Surrogate-model predictions

{"formula": "C-type yttrium sesquioxide", "case": "N_O–Sn_Y complex", "xc": "ML-estimated HSE06", "binding energy Eb (N_O (q = 0) + Sn_Y (q = +1) ⇌ (N_O–Sn_Y) (q = +1), energy released on pairing) [eV]": 0.71}
{"formula": "monoclinic ZrO2", "sg": "P21/c", "case": "Ba on Zr's site next to Sn on Zr's site", "xc": "ML-HSE06", "binding energy Eb (Fermi level at the host's own trapped hole's level, energy released on pairing) [eV]": 0.33}
{"formula": "beta-gallium sesquioxide", "case": "Mo_Ga–v_O complex", "xc": "ML-HSE06", "binding energy Eb (Mo_Ga (q = +2) + v_O (q = +2) ⇌ (Mo_Ga–v_O) (q = +4), energy released on pairing) [eV]": -1.22}
{"formula": "MgO", "sg": "Fm-3m", "case": "Cl migration by the vacancy mechanism, rock-salt, on O's site, paired with a vacancy of O, charge +3", "xc": "ML-predicted r2SCAN", "migration barrier [eV]": 2.33}
{"formula": "hexagonal lanthanum sesquioxide", "case": "Ba_La–La_i complex", "xc": "ML-estimated HSE06", "remark": "shallow levels aren't counted", "double acceptor level (-2/-1) above Ev [eV]": 5.08}
{"formula": "zinc blende gallium monophosphide", "case": "Cl_P–P_i complex", "xc": "ML-HSE06", "binding energy Eb (Cl_P (q = +2) + P_i (q = -1) ⇌ (Cl_P–P_i) (q = +1), energy released on pairing) [eV]": 1.83}
{"formula": "hafnon (hafnium(IV) silicate)", "case": "La_Si–Be_i complex", "xc": "ML-HSE06", "binding energy Eb (Fermi energy at the valence band edge, energy released on pairing) [eV]": -0.4}
{"formula": "HfZrO4 (hafnium zirconate)", "sg": "Pc", "case": "Al_Hf–P_Zr complex, ordered arrangement of the alloy atoms", "xc": "ML-HSE06", "binding energy Eb (Fermi level at the host's own trapped hole's level, energy released on pairing) [eV]": 0.42}
{"formula": "4H-SiC", "sg": "P63mc", "case": "Ag on C's site next to Be on Si's site", "xc": "ML-predicted HSE06", "remark": "shallow levels aren't counted", "triple donor level (+2/+3) below Ec [eV]": 3.13}
{"formula": "zincite (zinc monoxide)", "case": "Al_Zn–Zn_i complex", "xc": "estimated HSE06", "binding energy Eb (Fermi energy at the valence band edge, energy released on pairing) [eV]": -1.08}
{"formula": "TiC", "sg": "Fm-3m", "case": "N migration by the vacancy mechanism, rock-salt, on Ti's site, paired with a vacancy of Ti", "xc": "ML-r2SCAN", "migration barrier [eV]": 5.14}
{"formula": "diamond-cubic germanium", "sg": "Fd-3m", "case": "Au_Ge–F_Ge complex", "xc": "ML-estimated HSE06", "binding energy Eb (Au_Ge (q = -1) + F_Ge (q = 0) ⇌ (Au_Ge–F_Ge) (q = -1), energy released on pairing) [eV]": 1.79}
{"formula": "wurtzite GaN", "sg": "P63mc", "case": "Ag on Ga's site next to Cd on Ga's site", "xc": "estimated HSE06", "remark": "shallow levels aren't counted", "donor level (0/+1) above Ev [eV]": 0.08}
{"formula": "zinc-blende ZnS", "sg": "F-43m", "case": "C on Zn's site next to interstitial Co", "xc": "ML-estimated HSE06", "binding energy Eb (C_Zn (q = +2) + Co_i (q = +2) ⇌ (C_Zn–Co_i) (q = +4), energy released on pairing) [eV]": -0.92}
{"formula": "C (carbon)", "sg": "Fd-3m", "case": "migration of the rhenium interstitial, diamond-cubic, triply positive", "xc": "ML-predicted r2SCAN", "migration barrier [eV]": 2.7}
{"formula": "cubic scandium sesquioxide", "case": "Ga_Sc–N_O complex", "xc": "ML-HSE06", "remark": "shallow levels aren't counted", "double donor level (+1/+2) below Ec [eV]": 3.72}
{"formula": "h-boron nitride", "sg": "P6_3/mmc", "case": "v_N–Mn_i complex", "xc": "ML-HSE06", "remark": "shallow levels aren't counted", "donor level (0/+1) above Ev [eV]": 3.84}
{"formula": "HfO2", "sg": "Pca21", "case": "Cd on Hf's site next to W on Hf's site", "xc": "ML-estimated HSE06", "remark": "shallow levels aren't counted", "triple donor level (+2/+3) above Ev [eV]": 0.18}
{"formula": "Al2O3 (aluminum(III) oxide)", "sg": "R-3c", "case": "v_O-mediated As_O diffusion, corundum, singly positive", "xc": "estimated r2SCAN", "migration barrier [eV]": 2.88}
{"formula": "Si (elemental silicon)", "sg": "Fd-3m", "case": "migration of the tungsten interstitial, diamond-cubic, singly positive", "xc": "ML-predicted HSE06", "migration barrier [eV]": 1.89}
{"formula": "2H-tungsten(IV) selenide", "case": "Na_W–P_W complex", "xc": "estimated HSE06", "binding energy Eb (neutral defects, energy released on pairing) [eV]": 1.33}
{"formula": "InGaZnO4 (indium gallium zinc oxide)", "sg": "P2/m", "case": "migration of the arsenic interstitial, ordered crystalline, net charge +5", "xc": "surrogate HSE06", "migration barrier [eV]": 1.95}
{"formula": "wurtzite BeO", "sg": "P63mc", "case": "B on Be's site next to N on O's site", "xc": "surrogate HSE06", "binding energy Eb (B_Be (q = -3) + N_O (q = -1) ⇌ (B_Be–N_O) (q = -4), energy released on pairing) [eV]": -0.69}
{"formula": "α-quartz GeO2", "sg": "P3121", "case": "interstitial Co next to interstitial N", "xc": "estimated HSE06", "remark": "shallow levels aren't counted", "triple donor level (+2/+3) above Ev [eV]": 0.87}